{"formula": "NaCl-type sodium iodide (100)/rhombohedral LaSb₅O₁₂(101̄4) junction", "xc": "ML-r²SCAN+rVV10 with HSE06 band edges", "VBO (NaI − LaSb₅O₁₂) [eV]": 1.39}
{"formula": "R-3m Bi2GeTe4(0001) on P63/mmc MoS2(0001)", "xc": "ML-r²SCAN+rVV10 with HSE06 band edges", "VBO (Bi₂GeTe₄ − MoS₂) [eV]": 0.48}
{"formula": "cubic xenon(100)/monoclinic magnesium metavanadate (001) junction", "xc": "ML-r²SCAN+rVV10 with HSE06 band edges", "VBO (Xe − MgV₂O₆) [eV]": -0.02}
{"formula": "cubic RuGe(100)/rhombohedral Ba₃Nb₂O₈(011̄2) junction", "xc": "ML-r²SCAN+rVV10 with HSE06 band edges", "VBO (RuGe − Ba₃Nb₂O₈) [eV]": 3.41}